Throughout this document, values are a machine-learned model's estimates of what the named functional would produce, not calculations or measurements. Some random noise has been added.

The work of separation that ML-r2SCAN assigns to the Cu(111)-on-MoSi-ended Mo3Si(001) (A15 structure) interface carrying Ti at a dose of 1.2e15 cm^-2 (remark: not checked against measurements) is 2.88 J/m².
The ML-r2SCAN functional places the segregation energy (negative when the best interface site is more stable than a site inside the semiconductor) for an interface between TaNi2 and SiGe(001) containing an interstitial Cu atom (remark: an idealized interface) at -1.7 eV.
For Nb occupying one Hf site with an interstitial W atom as its nearest neighbour in HfO2 (Pca21), the defect binding energy (pair and separate parts all uncharged, positive means bound) at the ML-HSE06 level of theory is 1.7 eV.
The ML-HSE06 value of the defect-defect binding energy for the Bi-on-B substitution adjacent to the In_B substitutional defect in BN (F-43m) (remark: all defects neutral) is -0.1 eV.
Entry for Cu(111) deposited over H at 12.0 atoms per nm² on anti-anatase-type Mo2N(001) (remark: this method has passed no lab check, and failed one on pairs that react): ML-r2SCAN+rVV10 work of separation after relaxation = 2.2 J/m2.
Our ML-r2SCAN estimate of the dopant segregation energy for one Nb atom in an interstitial position at the interface of amorphous La2O3 on Si(001) (remark: an idealized interface; a learned potential made the glass) is -0.1 eV.
The ML-r2SCAN+rVV10 value of the interfacial work of separation for the Ti(0001)/rutile-type ZnF2(100) stack with 8.2 atoms/nm² of Cl between the layers (remark: this method has passed no lab check, and failed one on pairs that react) is 1.0 J/m2.
